Learned estimates of DFT results for real and hypothetical materials (not simulated directly):

Q: What does ML-r2SCAN meta-GGA give for a (11-20)-oriented surface of Hf2Fe3Al (P6_3/mmc)?
A: The vacuum work function is 4.05 eV.

Task: estimate the ML-DFT (PBEsol) result for the (0001) surface of InMo6Se8 (R-3).
Answer: vacuum work function 4.95 eV